Formula & Space group & Case & Functional & Remark & Result \\
\hline
hexagonal Ho(10$\bar{1}$0) covered by cubic CsF(100) & - & - & ML-r²SCAN+rVV10 & this method failed a lab check & ideal work of separation (W$_{sep}$) 0.91 J/m² \\
CaZr$_{0.5}$Hf$_{0.5}$O$_3$/CaSnO$_3$ heterostructure grown on GdScO$_3$(001) & - & - & an ML model of a dielectric-dependent hybrid with spin–orbit coupling & this method failed a lab check & conduction band offset ΔE$_c$ (positive if lower in the first layer) -1.86 eV \\
Sc-Hf-Ni compound ScHfNi$_4$ & F$\bar{4}$3m, no. 216 & - & ML-DFT (r2SCAN) & - & intraband plasma frequency 3.40 eV \\
hexagonal YGa$_2$(11$\bar{2}$0)/hexagonal InN(10$\bar{1}$0) interface & - & - & ML-r²SCAN+rVV10 with HSE06 band edges & this method failed a lab check & φ$_{Bn}$ -0.75 eV \\
ordered Zr$_{0.2}$Ti$_{0.8}$ & Pnma, no. 62 & neutral missing Ti atom (V$_{\mathrm{Ti}}$), titanium-rich environment & ML-DFT (r2SCAN) & - & E$_{form}$ 2.00 eV \\
CrTi$_3$V$_8$O$_{28}$ (chromium titanium vanadium oxide) & R$\bar{3}$, no. 148 & - & ML-hybrid DFT (HSE06) & - & predicted E$_{gap}$ 2.16 eV \\
Ag-Co compound Ag$_2$Co & Immm, no. 71 & - & ML-DFT (r2SCAN) & - & intraband plasma frequency 6.17 eV \\
Pt alloyed with Ir (T = 500 K) & - & - & ML-DFT (r2SCAN) & - & ΔG$_{seg}$ at grain boundaries 0.04 eV \\
Na2LiNp3S6 & C2/m & - & ML-DFT (r2SCAN) & - & κ$_L$ (avg., isotopically pure, 300 K, r2SCAN-BTE) 2.38 W m-1 K-1 \\
Pd alloyed with Ba (T = 900 K) & - & - & ML-DFT (r2SCAN) & - & ΔG$_{seg}$ at grain boundaries -1.37 eV \\
RaSr$_3$Ti$_4$O$_{12}$ (radium strontium titanium oxide) & I4mm, no. 107 & neutral missing Sr atom (V$_{\mathrm{Sr}}$), strontium-rich environment & ML-DFT (r2SCAN) & - & E$_{form}$ 9.36 eV \\
non-crystalline Ta$_5$Sb$_{19}$Se$_{76}$ & - & - & ML-r²SCAN+D3 & a learned potential made the glass & formation energy -0.12 eV per atom \\
C15 YRh$_2$(100) covered by tetragonal SrTiN$_2$(001) & - & - & ML-r²SCAN+rVV10 & this method failed a lab check & ideal work of separation (W$_{sep}$) 2.02 J/m² \\
delafossite PtCoO$_2$(0001)/cubic BeS(110) interface & - & - & ML-r²SCAN+rVV10 with HSE06 band edges & this method failed a lab check & φ$_{Bn}$ 1.80 eV \\
MgAg5 & C2/m & - & ML-DFT (r2SCAN) & - & bulk modulus B$_0$ 93 GPa \\
MnBaF4 & I4/mmm & - & ML-r²SCAN+U & - & electron effective mass m* 0.55 m_0 \\
Ag$_2$Mn$_3$Al$_2$S$_2$Cl$_6$ & P$\bar{1}$, no. 2 & - & ML-HSEsol & - & predicted E$_{gap}$ 2.65 eV \\
ZrB(001) [Pnma] covered by cubic AlAs(110) & - & - & ML-r²SCAN+rVV10 & this method failed a lab check & ideal work of separation (W$_{sep}$) 2.28 J/m² \\
BaAl$_2$Si$_2$O$_8$ & P$\bar{3}$m1, no. 164 & - & ML-r²SCANh & without LO-TO splitting & highest phonon wavenumber at q = 0 (without LO–TO splitting) 1169 cm-1 \\
fcc Al(100)/trigonal Tm$_2$O$_2$S(0001) interface & - & - & ML-r²SCAN+rVV10 with HSE06 band edges & this method failed a lab check; 4f levels left out & φ$_{Bn}$ 0.96 eV \\
monoclinic As$_2$Se$_3$(010) covered by tetragonal Hf$_3$Si$_2$(110) & - & - & ML-r²SCAN+rVV10 & this method failed a lab check & ideal work of separation (W$_{sep}$) 3.29 J/m² \\
Ba$_2$CdAs$_2$ (barium cadmium arsenide) & Cmc2$_1$, no. 36 & - & ML-r²SCAN+rVV10 & without LO-TO splitting & highest phonon wavenumber at q = 0 (without LO–TO splitting) 174 cm-1 \\
La$_9$Mg$_2$Zn$_{14}$Ag$_4$Ir$_6$(110) & P4mm, no. 99 & - & ML-DFT (r2SCAN) & - & E$_{surf}$ 1.05 J/m² \\
Be$_2$Ge$_2$As$_3$P & C2, no. 5 & - & ML-DFT (r2SCAN) & - & high-frequency dielectric constant 10.9 \\
Li$_4$Ge$_9$O$_{20}$ & I4$_1$/a, no. 88 & - & ML-r²SCAN+U & - & modulus of rigidity 47.9 GPa \\
Ni$_2$Ge/6H-SiC(0001) interface & - & - & ML-DFT (r2SCAN) & - & interface energy per unit area 1.45 J/m² \\
amorphous Si58K32Ge10 oxide & - & - & ML-r²SCAN with HSE06's shift & a learned potential made the glass; this method failed a lab check & predicted Tauc gap 5.57 eV \\
LaSc$_3$Ga$_4$Ni$_4$Pd$_{12}$(10$\bar{1}$3) & P6$_3$mc, no. 186 & - & an ML model of the study of adsorption in HSE06+D4 (starting from r²SCAN's structures) & - & H adsorption energy (HSE06+D4) -0.95 eV \\
BaCaCrF$_7$ (barium calcium chromium fluoride) & P2/c, no. 13 & T/K = 300 & ML-r²SCAN+U & - & isotopically pure lattice thermal conductivity 1.25 W m-1 K-1 \\
ordered Mg$_2$Ge$_{0.5}$Si$_{0.5}$ & P4/mmm, no. 123 & T/K = 300 & ML-DFT (r2SCAN) & - & isotopically pure lattice thermal conductivity 8.6 W m-1 K-1 \\
non-crystalline (Al$_2$O$_3$)$_{0.286}$(SiO$_2$)$_{0.571}$(La$_2$O$_3$)$_{0.143}$ & - & - & ML-DFT (r2SCAN) & a learned potential made the glass & formation energy -3.18 eV per atom \\
InSe$_2$ (indium selenide) & P2$_1$/c, no. 14 & - & ML-r²SCAN+rVV10 & - & bulk modulus B$_0$ 29.8 GPa \\